Surrogate-model predictions

Task: estimate the ML-estimated r²SCAN+rVV10 result for Pmn2_1 WTe2(001) on a R-3m RbHoS2(0001) substrate (remark: this method failed a lab check: work of separation).
Answer: work of separation 0.22 J/m²